ML estimates for known or invented materials (not calculations):

ML-r²SCAN predicts that cubic HfAlAuZn (#216) has a vl of 3.97 km/s.
ML-r²SCAN predicts that trigonal SrBaF2As2 (#164) has a vl of 4.26 km/s.
ML-r²SCAN predicts that hexagonal Sc3NiAlS7 (#173) has a vl of 6.22 km/s.
ML-r²SCAN predicts that Mo2RuCu (I4/mmm) has a vl of 6.12 km/s.
ML-r²SCAN predicts that monoclinic Mg8Pt2Au (#12) has a vl of 4.03 km/s.
ML-r²SCAN predicts that orthorhombic HfTh2Cu3Ge3O12 (#69) has a vl of 5.28 km/s.
ML-r²SCAN predicts that rhombohedral BaCaAl2Ge6 (#166) has a vl of 4.92 km/s.
ML-r²SCAN gives Pd2TiSi (Cmcm) a vl of 5.68 km/s.